Approximate values: calculated results with some random noise added.

The table lists the approximate r2SCAN+rVV10 with HSE06 band edges conduction band offset of Mo0.25W0.75Te2 with respect to MoSTe for Mo0.25W0.75Te2 on MoSTe as about -0.2 eV.
Note that the approximate HSE migration energy (Em) parallel to [0 0 1] for interstitial Br (Br_i) diffusion in α-quartz germanium dioxide (P3_121, 1+ charge state) is 0.52 eV.
Question: For Si0.5Ge0.5 on Ge(001) with a substitutional S impurity (Ge or Si site) at the interface (1.55 x 10^14 cm^-2) (remark: the alloy is an ordered stand-in), what is the energy of segregation to the interface from within Si0.5Ge0.5 in approximate HSE? Answer: about 0.09 eV.
The predicted site-energy difference ΔE (Al0.5Ga0.5As interior − GaAs interior) for interfacial Fe occupying Al or Ga lattice sites in the Al0.5Ga0.5As/GaAs(001) heterostructure (1.56 x 10^14 cm^-2), using approximate r²SCAN, is about 0.06 eV.
We consider GaAs/In0.0625Ga0.9375As0.75P0.25 on GaAs(001), for which the approximate HSE06 with spin–orbit coupling conduction band offset of In0.0625Ga0.9375As0.75P0.25 with respect to GaAs is -0.01 eV.
With approximate r²SCAN, the ideal work of separation with unrelaxed surfaces for the amorphous zirconia/trivanadium silicide interface (remark: a learned potential made the glass) is 3.05 J m⁻².
The short answer is that the approximate r2SCAN+rVV10 with HSE06 band edges valence band offset of NdCuS2 with respect to LuVO4 for NdCuS2(001) grown on lutetium orthovanadate (100) (remark: 4f levels left out) is 3.68 eV.
Approximate HSE06 with spin–orbit coupling predicts the conduction band offset of ZnTe with respect to Cd0.5Mg0.5Se0.75Te0.25 for the Cd0.5Mg0.5Se0.75Te0.25/zinc telluride heterojunction, strained to Hg0.5Mg0.5Se (001) to be about 0.80 eV.
Modelling C on N's site next to a vacancy of Al in wurtzite AlN (P63mc) (remark: C_N–v_Al(-4) may not be converged; C_N–v_Al can rearrange into a lower defect) with approximate PBE0, one finds that the transition level (−3/−4) above Ev is 5.6 eV.
